Machine-learning estimates, not calculations

baddeleyite-type HfO2, complex of N at an interstitial site and one Ca atom in place of a host Hf atom at nearest-neighbour separation
functional: ML-HSE06
remark: shallow levels aren't counted
transition level above valence band (-3/-5): 4.14 eV